At the ML-r2SCAN+rVV10 level, monolayer BiOCl supported on Sn (100) shows a Wad (unrelaxed) of 0.27 J/m2.
According to ML-r2SCAN+rVV10, monolayer SnS supported on NiTe2 has a Wad (unrelaxed) of 0.40 J/m2.
At the ML-r2SCAN+rVV10 level, monolayer SnS supported on AuAl2 (111) shows a Wad (unrelaxed) of 1.16 J/m2.
At the ML-r2SCAN+rVV10 level, monolayer phosphorene on ZrSiSe shows a Wad (unrelaxed) of 0.30 J/m2.
According to ML-r2SCAN+rVV10, monolayer ZrS2 on Td-WTe2 has a Wad (unrelaxed) of 0.27 J/m2.
According to ML-r2SCAN+rVV10, monolayer GaTe supported on Tl (0001) has a Wad (unrelaxed) of 0.37 J/m2.
At the ML-r2SCAN+rVV10 level, monolayer SnSe supported on ZrSiS shows a Wad (unrelaxed) of 0.39 J/m2.
According to ML-r2SCAN+rVV10, monolayer BiOI supported on WSi2 (110) has a Wad (unrelaxed) of 0.60 J/m2.
At the ML-r2SCAN+rVV10 level, monolayer PdSe2 on VTe2 shows a Wad (unrelaxed) of 0.27 J/m2.
At the ML-r2SCAN+rVV10 level, monolayer phosphorene supported on ZrTe2 shows a Wad (unrelaxed) of 0.28 J/m2.
According to ML-r2SCAN+rVV10, monolayer PbI2 on Td-WTe2 has a Wad (unrelaxed) of 0.19 J/m2.
At the ML-r2SCAN+rVV10 level, monolayer Sb2Te3 supported on Ta (100) shows a Wad (unrelaxed) of 4.83 J/m2.
At the ML-r2SCAN+rVV10 level, monolayer ZrNCl supported on Pd (100) shows a Wad (unrelaxed) of 0.57 J/m2.
At the ML-r2SCAN+rVV10 level, monolayer HfS2 supported on Pb (110) shows a Wad (unrelaxed) of 0.48 J/m2.
At the ML-r2SCAN+rVV10 level, monolayer GeSe on Pt(111) shows a Wad (unrelaxed) of 2.17 J/m2.
According to ML-r2SCAN+rVV10, monolayer antimonene supported on Au (111) has a Wad (unrelaxed) of 0.95 J/m2.
At the ML-r2SCAN+rVV10 level, monolayer WSSe (S side down) supported on Rh (100) shows a Wad (unrelaxed) of 1.63 J/m2.
According to ML-r2SCAN+rVV10, monolayer BiOCl supported on Tl (0001) has a Wad (unrelaxed) of 0.33 J/m2.
At the ML-r2SCAN+rVV10 level, monolayer PbI2 supported on Cu (111) shows a Wad (unrelaxed) of 0.42 J/m2.
According to ML-r2SCAN+rVV10, monolayer WSSe (Se side down) supported on Ir (100) has a Wad (unrelaxed) of 1.41 J/m2.
According to ML-r2SCAN+rVV10, monolayer BiOBr on Au(110) has a Wad (unrelaxed) of 0.45 J/m2.
At the ML-r2SCAN+rVV10 level, monolayer α-In2Se3 (octahedral In down) supported on TiTe2 shows a Wad (unrelaxed) of 0.26 J/m2.
At the ML-r2SCAN+rVV10 level, monolayer ZrS2 supported on Ni (100) shows a Wad (unrelaxed) of 2.08 J/m2.
At the ML-r2SCAN+rVV10 level, monolayer antimonene on Td-WTe2 shows a Wad (unrelaxed) of 0.23 J/m2.
According to ML-r2SCAN+rVV10, monolayer GaTe supported on Ag (100) has a Wad (unrelaxed) of 0.63 J/m2.
According to ML-r2SCAN+rVV10, monolayer SnSe supported on Y (10-10) has a Wad (unrelaxed) of 4.08 J/m2.
At the ML-r2SCAN+rVV10 level, monolayer Bi2Te3 on Ni(100) shows a Wad (unrelaxed) of 2.80 J/m2.
According to ML-r2SCAN+rVV10, monolayer PtS2 supported on Y (0001) has a Wad (unrelaxed) of 4.60 J/m2.
According to ML-r2SCAN+rVV10, monolayer HfS2 supported on Sb (0001) has a Wad (unrelaxed) of 0.25 J/m2.
At the ML-r2SCAN+rVV10 level, monolayer InSe supported on Ru (10-11) shows a Wad (unrelaxed) of 3.56 J/m2.
At the ML-r2SCAN+rVV10 level, monolayer WSSe (Se side down) supported on Cu (100) shows a Wad (unrelaxed) of 0.83 J/m2.
According to ML-r2SCAN+rVV10, monolayer α-In2Se3 (tetrahedral In down) on NiSi2(111) has a Wad (unrelaxed) of 0.29 J/m2.